Learned estimates of DFT results for real and hypothetical materials (not first-principles results).

Task: estimate the ML-DFT-r2SCAN result for Al6Si6Rh4W in C2/m.
Answer: bulk over shear modulus 2.0

Q: What does ML-DFT-r2SCAN give for CaCuZn14O16 in Pmmm?
A: The bulk over shear modulus is 2.4.

Task: estimate the ML-r2SCAN+U result for MgPdInO4 in P4122.
Answer: bulk over shear modulus 3.3

Task: estimate the ML-DFT-r2SCAN result for CaNi2Zn10 in Fmmm.
Answer: bulk over shear modulus 2.4

Task: estimate the ML-DFT-r2SCAN result for Ti42Nb2VGa3 in R-3m.
Answer: bulk over shear modulus 2.6

Q: What does ML-r2SCAN+U give for TaCrIrO6 in P1?
A: The bulk over shear modulus is 2.2.

Task: estimate the ML-DFT-r2SCAN result for Hf6Al3Ni2Ge15 in R3m.
Answer: bulk over shear modulus 1.7

Q: What does ML-DFT-r2SCAN give for Sc4BAu2 in I4/mmm?
A: The bulk over shear modulus is 2.3.

Q: What does ML-DFT-r2SCAN give for Sr14LaBa14O6 in Fm-3m?
A: The bulk over shear modulus is 1.7.

Q: What does ML-DFT-r2SCAN give for Zr5Ag4Sn in P4/mmm?
A: The bulk over shear modulus is 3.0.

Task: estimate the ML-r2SCAN+U result for InMoO3 in Pnma.
Answer: bulk over shear modulus 2.6

Q: What does ML-r2SCAN+rVV10 give for Y4TbSe3 in I4/mmm?
A: The bulk over shear modulus is 1.9.